compound & symmetry & functional & result \\
\hline
Ba$_5$AuCa$_6$ & No. 65 & ML-r2SCAN+rVV10 & Drude plasma frequency 1.80 eV \\
chalcopyrite CuBS$_2$(101)/monoclinic manganese phosphorus trisulfide (001) junction & - & ML-r2SCAN+rVV10 with HSE06 band edges & valence band lineup (film measured from the substrate) 1.55 eV \\